Surrogate-model predictions

| Compound | Functional | Remark | Result |
|---|---|---|---|
| Fm-3m NbC(100) on Fm-3m Rh(111) | ML-r2SCAN+rVV10 | - | separation work 3.69 J/m2 |
| tetragonal AgYTe2 (001) on top of tetragonal CaMoO4 (001) | ML-r2SCAN+rVV10 | - | separation work 0.81 J/m2 |
| orthorhombic Ru4Si3 (010) on top of tetragonal Ba2TiSi2O8 (100) | ML-r2SCAN+rVV10 | this method failed a lab check: work of separation | separation work 0.92 J/m2 |
| TiSi2 (010) [Cmcm] on top of cubic ZrW2 (110) | ML-r2SCAN+rVV10 | - | separation work 4.72 J/m2 |
| tetragonal CsAuCl3 (112) on top of tetragonal Cu2ZnGeS4 (110) | ML-r2SCAN+rVV10 | - | separation work 0.58 J/m2 |
| cubic ZnSe2 (110) on top of cubic BP (110) | ML-r2SCAN+rVV10 | - | separation work 1.28 J/m2 |
| tetragonal Dy2O2Te (101) on top of monoclinic PbTi3O7 (001) | ML-r2SCAN+rVV10 | - | separation work 1.87 J/m2 |
| cubic YPd3 (110) on top of tetragonal Zr3Te (101) | ML-r2SCAN+rVV10 | - | separation work 3.13 J/m2 |
| hexagonal ZrTe (10-10) on top of cubic Ta (100) | ML-r2SCAN+rVV10 | - | separation work 1.83 J/m2 |
| Cmcm ZrSi(001) on Cmcm Hf3AlN(001) | ML-r2SCAN+rVV10 | - | separation work 2.86 J/m2 |
| orthorhombic Ba2PdF6 (100) on top of monoclinic NdSe2 (100) | ML-r2SCAN+rVV10 | - | separation work 1.26 J/m2 |
| cubic LaCd (111) on top of cubic SrPd2 (111) | ML-r2SCAN+rVV10 | - | separation work 2.66 J/m2 |
| cubic TbAs (100) on top of cubic LiBr (100) | ML-r2SCAN+rVV10 | this method failed a lab check: work of separation | separation work 0.37 J/m2 |
| tetragonal In (101) on top of orthorhombic ZrSi (001) | ML-r2SCAN+rVV10 | - | separation work 1.64 J/m2 |
| Ga(010) on TaC(110) (rock salt structure) | ML-r2SCAN+rVV10 | this method has passed no lab check, and failed one on pairs that react | ideal work of separation (W_sep) 3.02 J/m2 |
| orthorhombic ScSi (001) on top of tetragonal Sr4P2O (001) | ML-r2SCAN+rVV10 | this method failed a lab check: work of separation | separation work 1.16 J/m2 |
| tetragonal MgGeP2 (001) on top of cubic GeTe (100) | ML-r2SCAN+rVV10 | - | separation work 0.82 J/m2 |
| cubic Au (110) on top of monoclinic ZnSiO3 (010) | ML-r2SCAN+rVV10 | this method failed a lab check: work of separation | separation work 0.77 J/m2 |
| cubic ThSe (100) on top of W (110) [Im-3m] | ML-r2SCAN+rVV10 | - | separation work 2.57 J/m2 |
| hexagonal MoP (0001) on top of cubic Al (100) | ML-r2SCAN+rVV10 | - | separation work 4.73 J/m2 |
| hexagonal BaAg5 (0001) on top of orthorhombic MgNb2O6 (100) | ML-r2SCAN+rVV10 | this method failed a lab check: work of separation | separation work 1.81 J/m2 |
| rhombohedral InSe (0001) on top of tetragonal KN3 (100) | ML-r2SCAN+rVV10 | - | separation work 0.22 J/m2 |
| tetragonal RuO2 (100) on top of orthorhombic SrTa2O6 (100) | ML-r2SCAN+rVV10 | this method failed a lab check: work of separation | separation work 1.48 J/m2 |
| Sc (0001) deposited on OsO2 (101) | ML-r2SCAN+rVV10 | this method has passed no lab check, and failed one on pairs that react | ideal work of separation (W_sep) 5.82 J/m2 |